monolayer ZrS2 on Sb(01-12) was studied in ML-r2SCAN+rVV10 with HSE06 band edges (remark: this method failed a lab check), where its n-SBH equals 0.3 eV. Within ML-r2SCAN+rVV10 with HSE06 band edges, TiSe₂/1L h-BN (remark: this method failed a lab check) is found to have an n-SBH of 4.0 eV. Ta₂Se/1L TiS₃ was studied in ML-r2SCAN+rVV10 with HSE06 band edges (remark: this method failed a lab check), where its n-SBH equals 0.2 eV. Within ML-r2SCAN+rVV10 with HSE06 band edges, NiTe₂/1L WSe₂ (remark: this method failed a lab check) is found to have an n-SBH of 1.1 eV.